Approximate values from a learned model for possibly hypothetical materials

1. In₀.₀₆₂₅Al₀.₅Ga₀.₄₃₇₅N/GaN heterostructure, strained to AlN (0001): ML-HSE06+SOC (remark: this method failed a lab check) valence band offset ΔE_v (positive if lower in GaN) -0.31 eV
2. amorphous As21Se45S34: ML-r2SCAN+rVV10 (remark: a learned potential made the glass) density 3.59 g/cc
3. a-SiO₂/a-HfO₂ interface with Tb–Sc oxide interlayer (cation ratio 75:25): ML-r2SCAN (remark: a learned potential made the glass; this method failed a lab check; the HfO2 is largely crystalline) threshold voltage shift -0.359 V
4. BaRuO₃ in Pnma, Ru and Ba on each other's sites, charge: 0: ML-r2SCAN formation energy of a close antisite pair 5.49 eV
5. InSbS₃ in Pnma, vanadium at the In position: ML-r2SCAN+rVV10 with HSE06 band edges (remark: further charges may be stable) charge-state transition level (0/+) referenced to the VBM 0.67 eV
6. Na₂Sr₇La₂Er₆Se₂₀ in Pnma: ML-r2SCAN+rVV10 conduction-band effective mass 0.61 m0
7. As dissolved in Cu at 500 K: ML-r2SCAN grain boundary segregation free energy -0.62 eV
8. Mo₃ZrS₅ in P321: ML-DD-RSH-CAM with spin-orbit coupling predicted E_gap 0.90 eV